As5Cs3Sn4 (Pnma, No. 62); ML-r2SCAN+rVV10; isotope-pure κph at T = 300 K, averaged over directions (BTE, r2SCAN): 0.76 W/(m·K)
PbTiO3/K0.5Ag0.5Ta0.5Nb0.5O3 heterostructure, pseudomorphic on KTa0.5Nb0.5O3(001); an ML model of a dielectric-dependent hybrid+SOC (remark: this method failed a lab check); ΔEv (PbTiO3 relative to K0.5Ag0.5Ta0.5Nb0.5O3): 0.81 eV
C8H12ClN3O3Se (P2_1, No. 4); ML-r2SCAN+rVV10; formation energy from the elements: -0.32 eV/atom
CdF12Sb2 (C2, No. 5); ML-r2SCAN and r2SCAN+rVV10; static relative permittivity: 4.94
BaMgNiF7 (P21/c); ML-PBEsol+U; static relative permittivity: 8.4
Y2Au4MnGe3 (P-4m2); ML-r2SCAN; bulk modulus B: 107 GPa
K4O8ScTl3 (R-3m, No. 166), neutral oxygen vacancy (V(O)), under oxygen-rich conditions; ML-r2SCAN; formation energy: 2.59 eV
Na2SnSe3 (Cc), Na migration by the interstitial mechanism, charge: 1, path: the easiest; ML-HSE06 on a learned potential's paths; migration barrier Em: 0.17 eV
Cs2Li2Se4U (C2/m, No. 12); ML-HSE06; predicted band gap: 2.41 eV
Ru2ScTa (P4/mmm, No. 123); ML-r2SCAN; unscreened plasma frequency: 3.82 eV
Fd-3m ZnAl2O4(110) on I-42d AgInSe2(103); ML-r2SCAN+rVV10 (remark: this method failed a lab check); ideal work of separation (W_sep): 1.04 J/m2
CaSGe3 (Pm-3n); ML-r2SCAN; formation energy from the elements: -0.47 eV/atom
Al0.375Ga0.625As0.25Sb0.75/AlAs on In0.875Al0.125As(001); ML-HSE06+SOC (remark: this method failed a lab check); ΔEv (Al0.375Ga0.625As0.25Sb0.75 relative to AlAs): 0.66 eV
CdO6Pb2Te (C2/c, No. 15); ML-DD-RSH-CAM with spin-orbit coupling; predicted band gap: 3.88 eV
amorphous 72SiO2–11.6Y2O3–10.4Sc2O3–6.1TiO2 (mol%); ML-r2SCAN (remark: a learned potential made the glass); predicted E_gap (incl. tail states): 3.75 eV
Ag2Cs2SSe (P2_1/m, No. 11); ML-HSE06; predicted band gap: 2.75 eV
Co2La15Mg3Rh2Si4Zn3 (R3m, No. 160); ML-r2SCAN; formation energy from the elements: -0.42 eV/atom
BaMg2P2 (Cccm, No. 66), magnesium diffusion via vacancies, ion charge: 2, path: the easiest; ML-HSE06 on a learned potential's paths; migration barrier Em: 1.04 eV
As4Ba4Sn (P-43n, No. 218); ML-r2SCAN+rVV10; isotope-pure κph at T = 300 K, averaged over directions (BTE, r2SCAN): 1.24 W/(m·K)
Ba2CsHfO7Ta (P4/mmm, No. 123); ML-HSE06; predicted band gap: 3.54 eV
ML MoSSe (Se side down) supported on TiTe2; ML-r2SCAN+rVV10 with HSE06 band edges (remark: this method failed a lab check); n-type SBH: 1.32 eV
Ta0.8Al0.2O2.3/4H-SiC interface; ML-r2SCAN with hybrid band edges (remark: a learned potential made the glass; this method failed a lab check); CBO (Ta0.8Al0.2O2.3 relative to 4H-SiC): 0.37 eV
Ba3MgO9V2 (P-3m1, No. 164); ML-r2SCAN; bulk modulus B: 141 GPa
CoGe2Lu (Pm, No. 6), Co_Ge + Ge_Co antisite pair, charge: 0; ML-r2SCAN; antisite pair formation energy (nearby sites): 1.67 eV
Nb48PSi15 (P1, No. 1); ML-r2SCAN; formation energy from the elements: -0.49 eV/atom
Be4SSe3 (P6_3/mmc, No. 194), (0001) surface; ML-r2SCAN+rVV10; ionisation energy: 6.19 eV
V2RhGa (F-43m); ML-r2SCAN, quasi-harmonic to first order; αV/3 at 300 K (r2SCAN): 9.4 10⁻⁶/K
TaRh2Cu (Pmmn); ML-r2SCAN; formation energy from the elements: -0.46 eV/atom
Na5O5U (C2/m, No. 12); ML-r2SCAN; predicted band gap: 1.21 eV
InSc2Zr (P4/mmm, No. 123); ML-r2SCAN; G-modulus: 43.3 GPa
Cl in Ta at 800 K; ML-r2SCAN; segregation free energy at grain boundaries (ΔF_seg): -1.91 eV
BaLu4O6 (Cmcm, No. 63); ML-r2SCAN+rVV10; bulk modulus B: 141 GPa